La$_7$Ni$_{16}$ (space group I$\bar{4}$2m) by ML-r2SCAN → intrinsic resistivity at 300 K 171 μΩ-cm